crystal, space group, theory, static dielectric constant ε0
Ag5Ti2F12, C2/c, ML-PBEsol+U, 10.9
BeHgSe2, "Pca2_1, orthorhombic", ML-r2SCAN and r2SCAN+rVV10, 14.1
GaTlSe2, "I4/mcm, tetragonal", ML-r2SCAN+rVV10, 30.6
YMgF5, C2/c, ML-r²SCAN, 7.1